Surrogate-model predictions

Task: estimate the surrogate r2SCAN+rVV10 result for rhombohedral MoB2 (10-11) with an orthorhombic PtGe (011) overlayer.
Answer: work of separation 2.98 J/m²

Q: What does surrogate r2SCAN+rVV10 give for monoclinic Ca3V2O8 (201) with a delafossite PtCoO2 (0001) overlayer (remark: this method failed a lab check: work of separation)?
A: The work of separation is 2.16 J/m².

Q: What does surrogate r2SCAN+rVV10 give for orthorhombic PdSi (111) with a hexagonal Pt2Si3 (0001) overlayer?
A: The work of separation is 2.5 J/m².

Task: estimate the surrogate r2SCAN+rVV10 result for cubic CsF (100) with a tetragonal TmOI (001) overlayer.
Answer: work of separation 0.2 J/m²

Q: What does surrogate r2SCAN+rVV10 give for orthorhombic Y4C5 (010) with a CaF2-type NiSi2 (111) overlayer?
A: The work of separation is 3.19 J/m².

Task: estimate the surrogate r2SCAN+rVV10 result for Pd(001) on N-ended Ta2N(−12−11) (ε-Fe2N structure) (remark: this method has passed no lab check, and failed one on pairs that react).
Answer: work of separation 3.99 J/m²

Task: estimate the surrogate r2SCAN+rVV10 result for hexagonal close-packed Os (0001) with a hexagonal TiB2 (0001) overlayer.
Answer: work of separation 6.19 J/m²

Q: What does surrogate r2SCAN+rVV10 give for face-centered cubic Th (100) with an α-Co2Si (101) overlayer?
A: The work of separation is 4 J/m².